ML estimates for known or invented materials (not simulated directly):

crystal & space group & case & method & close anti-site pair energy [eV] \\
\hline
Y2MoSe3O12 & Pnma & Mo and Se on each other's sites, charge: 0 & ML-r2SCAN+rVV10 & 0.64 \\
HfSTe & P4/nmm, tetragonal & S and Te on each other's sites, charge: 0 & ML-r²SCAN & 0.43 \\
LuCo$_{2}$Sb & Fm-3m, cubic & Sb and Co on each other's sites, charge: 0 & ML-r2SCAN+rVV10 & 3.39 \\
BiAs3Se6 & R-3m & Bi and As on each other's sites, charge: 0 & ML-r2SCAN+rVV10 & 0.02 \\
LaTi$_{4}$Pd$_{2}$ & P-3m1, trigonal & Pd and Ti on each other's sites, charge: 0 & ML-r²SCAN & 0.74 \\
Cu3VSe4 & I-42m & Cu and V on each other's sites, charge: 0 & ML-r²SCAN & 1.78 \\
BaCr$_{2}$S$_{4}$ & Fd-3m, cubic & Cr and Ba on each other's sites, charge: 0 & ML-r²SCAN & 3.31 \\
ZrBiO4 & P21/c & Bi and Zr on each other's sites, charge: 0 & ML-r²SCAN & 0.50 \\
Al$_{2}$RhC & P6$_{3}$/mmc, hexagonal & Rh and Al on each other's sites, charge: 0 & ML-r²SCAN & 2.51 \\
La9Mo4Ni & P63/mmc & Mo and La on each other's sites, charge: 0 & ML-r²SCAN & 2.50 \\
AgInSe$_{2}$ & I-42d, tetragonal & Ag and In on each other's sites, charge: 0 & ML-r²SCAN & 1.05 \\
Mn$_{2}$InIr$_{3}$ & R3, rhombohedral & Mn and Ir on each other's sites, charge: 0 & ML-r²SCAN & 0.21 \\
Ti$_{3}$Ge & I-4, tetragonal & Ge and Ti on each other's sites, charge: 0 & ML-r²SCAN & 2.25 \\
MnSnGeO$_{5}$ & Pnma, orthorhombic & Mn and Ge on each other's sites, charge: 0 & ML-r2SCAN+U & 1.84 \\
SrPtRh & Pnma & Pt and Sr on each other's sites, charge: 0 & ML-r²SCAN & 3.59 \\
Sc3NiN4 & Immm & Ni and Sc on each other's sites, charge: 0 & ML-r²SCAN & 2.26 \\
Tc$_{2}$IrTi$_{16}$ & R3m, rhombohedral & Ti and Ir on each other's sites, charge: 0 & ML-r²SCAN & 0.55 \\
Sm2AuN & P21/m, #11 & interchange of one Au atom and one Sm atom, charge: 0 & ML-r²SCAN & 4.03 \\
K$_{3}$YSc$_{2}$S$_{6}$ & C2/m, monoclinic & K and Y on each other's sites, charge: 0 & ML-r2SCAN+rVV10 & 1.72 \\
CsIr(PO$_{4}$)$_{2}$ & C2/m, monoclinic & Cs and P on each other's sites, charge: 0 & ML-r²SCAN & 6.51 \\
Ca$_{2}$SnO$_{4}$ & Imma, orthorhombic & Ca and Sn on each other's sites, charge: 0 & ML-r²SCAN & 1.34 \\
In$_{8}$Si & I4/mmm, tetragonal & In and Si on each other's sites, charge: 0 & ML-r²SCAN & -0.05 \\
ordered Zn$_{0.5}$Cd$_{0.5}$ & C2/m, monoclinic & Cd and Zn on each other's sites, charge: 0 & ML-r²SCAN & 0.12 \\
TbAl$_{4}$Sb$_{5}$ & Imm2, orthorhombic & Al and Tb on each other's sites, charge: 0 & ML-r2SCAN+rVV10 & 1.41 \\
LiSc3TiHg & I-4 & Hg and Li on each other's sites, charge: 0 & ML-r²SCAN & 0.11 \\
MnAu$_{2}$ & Pnma, orthorhombic & Mn and Au on each other's sites, charge: 0 & ML-r²SCAN & 0.50 \\
SmZrRuTl & F-43m, cubic & Ru and Tl on each other's sites, charge: 0 & ML-r²SCAN & 0.91 \\
Sr$_{3}$In$_{2}$Bi$_{4}$ & Pnnm, orthorhombic & Sr and In on each other's sites, charge: 0 & ML-r2SCAN+rVV10 & 1.79 \\
HfV$_{4}$Ru$_{5}$ & P4/mmm, tetragonal & Hf and V on each other's sites, charge: 0 & ML-r²SCAN & -0.17 \\
SiS$_{2}$ & P4$_{2}$/nmc, tetragonal & Si and S on each other's sites, charge: 0 & ML-r2SCAN+rVV10 & 4.93 \\
Nb$_{2}$Ca & P4$_{2}$/mnm, tetragonal & Ca and Nb on each other's sites, charge: 0 & ML-r²SCAN & 1.52 \\
Ba$_{2}$Pm$_{2}$Al$_{3}$Cr$_{4}$Ni$_{3}$ & P4/mmm, tetragonal & Al and Cr on each other's sites, charge: 0 & ML-r²SCAN & 0.62 \\